ZrSnBi₂SbPd₁₃ in I4/mmm, tetragonal by ML-r2SCAN → plasma frequency 3.68 eV
junction between InGaAs (In fraction 0.5) and GaAsP (P fraction 0.5625), pseudomorphic on GaAs(001) by ML-HSE06 + SOC (remark: this method failed a lab check) → electron barrier from the first layer into the second 0.61 eV
Ni₂SiO₄ olivine, neutral O vacancy defect (Vac_O), at the O-rich extreme by ML-r2SCAN+U → formation energy 5.65 eV
GaP(110) [F-43m]/RbHoS₂(11-20) [R-3m], lattice match 2 by ML-r2SCAN+rVV10 (remark: this method failed a lab check) → work of separation 0.62 J/m²
Ru₃OsK₄S₉O₃ in P1, triclinic by ML-r2SCAN → static dielectric constant 9.4
ReMg₂C₂ in Pnma, orthorhombic, (2 0 1) face by ML-r2SCAN → work function 3.70 eV
BL GaSiCl by ML-r2SCAN+rVV10 (remark: this method failed a lab check) → work of separation 0.213 J/m²
AuPdCa₆Ba₂ in Fm-3m, cubic by ML-r2SCAN → plasma frequency 2.61 eV
KF(100) [Fm-3m]/GeSe(001) [Pnma] heterojunction by ML-r2SCAN+rVV10 with HSE06 band edges → valence offset (film less substrate) -3.38 eV
Co₂B(101) [I4/mcm]/CaS(100) [Fm-3m] by ML-r2SCAN+rVV10 (remark: this method failed a lab check) → work of separation 1.35 J/m²
WSi₂(110) contact to single-layer MoS₂ by ML-r2SCAN+rVV10 with HSE06 band edges (remark: this method failed a lab check) → electron barrier 0.50 eV
CuPSe2 in P21/c, (100) surface by ML-r2SCAN+rVV10 → ionization energy 4.97 eV
HgIn4Te3 in P2/c, Hg and In on each other's sites, charge: 0 by ML-r2SCAN → energy to exchange two nearby atoms 0.09 eV
junction between Al₀.₃₇₅Ga₀.₆₂₅As₀.₈₁₂₅P₀.₁₈₇₅ and In₀.₁₂₅Al₀.₈₇₅As₀.₁₈₇₅Sb₀.₈₁₂₅, pseudomorphic on InAs₀.₉₃₇₅Sb₀.₀₆₂₅(001) by ML-HSE06 + SOC (remark: this method failed a lab check) → hole barrier from the first layer into the second -0.01 eV
amorphous Se67La20Mg13 oxide by ML-r2SCAN (remark: a learned potential made the glass) → estimated gap with tail states 3.33 eV
CoW₂P₃ in C2/m, monoclinic by ML-r2SCAN → shear modulus 126 GPa
Ru₃Co₃Ga₂In₂ in Cmm2, orthorhombic by ML-r2SCAN, quasi-harmonic to first order → mean linear thermal expansion at 300 K by r2SCAN 11.3 10⁻⁶/K
AgGaMg₂SeO₃ in Cm, monoclinic by ML-r2SCAN+rVV10 → mean lattice thermal conductivity with one isotope of each element at 300 K by the Boltzmann equation in r2SCAN 4.1 W/(m K)
Nb₄C₂BiS in P-6m2, hexagonal by ML-HSE06 → estimated band gap 0.00 eV
YbRbLi₂Cl₆ in Fm-3m, cubic by ML-r2SCAN+rVV10 → hole mass 2.89 m_e
KCl(001) covered by W(110) by ML-r2SCAN+rVV10 (remark: this method failed a lab check) → work of separation 0.41 J/m²
AlCuO₂ in R-3m, rhombohedral, As substitutional on O (As_O) by ML-HSE06 (remark: further charges may be stable) → transition level above valence band (0/-1) 1.71 eV
TaSc₂KO₆ in R-3, rhombohedral by ML-PBE0 → electronic permittivity 3.12
Pd₅AgS₈ in F-43m, cubic by ML-HSE06 → estimated band gap 0.00 eV